Estimated by a model fitted to DFT

Ta2N(10-10)/Au(111) interface / estimated r²SCAN+rVV10 / ideal work of separation (W_sep): 3.1 J m⁻²
CuSe2(010)/VTc(110) interface / estimated r²SCAN+rVV10 / ideal work of separation (W_sep): 3 J m⁻²